Nb₃Ga/InAlP₂(001) Schottky junction / ML-DFT-r2SCAN / interfacial energy σ: 0.0 J/m²
Li₇MnFe₂O₁₀ (space group P1, triclinic) / ML-DFT-r2SCAN / shear modulus G: 58 GPa
non-crystalline Al₀.₇₂Ba₀.₂₈O₁.₃₆ / ML-r2SCAN+rVV10 (remark: a learned potential made the glass) / energy of formation: -3.3 eV/atom
CaPdF5 (space group C2/c) / ML-DFT-r2SCAN / hole effective mass mh*: 1.0 mₑ
amorphous Ga11Sb9Te61Se19 / ML-r2SCAN with HSE06's shift (remark: a learned potential made the glass; this method failed a lab check) / estimated Tauc bandgap Eg: 0.7 eV
non-crystalline B₀.₈La₀.₂O₁.₅ / ML-r2SCAN with HSE06's shift (remark: a learned potential made the glass; this method failed a lab check) / estimated Tauc bandgap Eg: 6.8 eV
non-crystalline Ti₀.₅₃Ta₀.₂₄Si₀.₂₃O₂.₁₂ / ML-r2SCAN+rVV10 (remark: a learned potential made the glass) / mass density (ρ): 4.5 g/cm^3
KAl₃Sn₂(101̄1) surface (space group P6/mmm, hexagonal) / ML-DFT-r2SCAN / work function Φ: 3.6 eV
Zn3GeTi2O9 (space group Cm) / ML-DFT-r2SCAN / electronic part of the relative permittivity (εel): 4.8
Zn₂Sn₅O₁₂ (space group P2₁, monoclinic) / ML-DFT-HSE06 / estimated bandgap energy: 2.8 eV
Rb₂Te(111) [Fm3̄m]/SrMoO₄(001) [I4₁/a] heterointerface / ML-r2SCAN+rVV10 with HSE06 band edges / valence band offset ΔEv (positive if lower in SrMoO₄): 3.7 eV
La₇ScPa₈O₈N₁₆ (space group P1, triclinic) / ML-DFT-HSE06 / formation enthalpy: -2.3 eV/atom
La₁₀Sc₅Fe₂Rh₃O₃₀ (space group P2₁/c, monoclinic) / ML-DFT-r2SCAN / hole effective mass mh*: 8 mₑ
AlSb/MgTe heterostructure on a (001) CdTe substrate / ML-HSE06 + spin-orbit coupling (remark: this method failed a lab check) / conduction band offset ΔEc (positive if lower in AlSb): 0.5 eV
Ba3Ni2SeO9 (space group R3m) / ML-r2SCAN+U+rVV10 / estimated bandgap energy: 1.6 eV
Ba₃Mg₂₅Cd₂As₆P₁₄ (space group P2, monoclinic) / ML-r2SCAN+rVV10 / shear modulus G: 36 GPa